Estimated by a model fitted to DFT

{"formula": "CaZnF₄(112) [I4₁/a] deposited on Nb₂O₅(111) [C2/c]", "xc": "ML-r²SCAN+rVV10", "interfacial work of separation [J m⁻²]": 1.1}
{"formula": "Pm-3m LiTl(111) on P63/mmc Mg(0001)", "xc": "ML-r²SCAN+rVV10", "interfacial work of separation [J m⁻²]": 1.15}
{"formula": "PrH₂(111) [Fm3̄m] deposited on CaMg₂N₂(0001) [P3̄m1]", "xc": "ML-r²SCAN+rVV10", "remark": "this method failed a lab check: work of separation", "interfacial work of separation [J m⁻²]": 0.83}
{"formula": "Pd₃S(001) [Cmcm] deposited on CoPt(101) [P4/mmm]", "xc": "ML-r²SCAN+rVV10", "interfacial work of separation [J m⁻²]": 2.58}
{"formula": "Imma BaAg2(011) on F-43m LiZnP(110)", "xc": "ML-r²SCAN+rVV10", "remark": "this method failed a lab check: work of separation", "interfacial work of separation [J m⁻²]": 0.97}
{"formula": "NbAs(001) [I4₁md] deposited on K₂MgH₄(001) [I4/mmm]", "xc": "ML-r²SCAN+rVV10", "remark": "this method failed a lab check: work of separation", "interfacial work of separation [J m⁻²]": 0.45}
{"formula": "P4/mmm MnGa(001) on Pm-3m TmMg(110)", "xc": "ML-r²SCAN+rVV10", "interfacial work of separation [J m⁻²]": 2.84}
{"formula": "LaPd₃(111) [Pm3̄m] deposited on LaNi₂(111) [Fd3̄m]", "xc": "ML-r²SCAN+rVV10", "interfacial work of separation [J m⁻²]": 2.31}
{"formula": "AlSb(111)B [F4̄3m] deposited on CdS(0001)A [P6₃mc]", "xc": "ML-r²SCAN+rVV10", "interfacial work of separation [J m⁻²]": 1.57}
{"formula": "I41md NbAs(101) on Pbcn W2C(101)", "xc": "ML-r²SCAN+rVV10", "interfacial work of separation [J m⁻²]": 4.05}
{"formula": "NiSb(0001) [P6₃/mmc] deposited on PrB₆(111) [Pm3̄m]", "xc": "ML-r²SCAN+rVV10", "interfacial work of separation [J m⁻²]": 2.45}
{"formula": "Mg₂SiO₄(101) [Pnma] deposited on Li₃PO₄(101) [Pnma]", "xc": "ML-r²SCAN+rVV10", "interfacial work of separation [J m⁻²]": 1.66}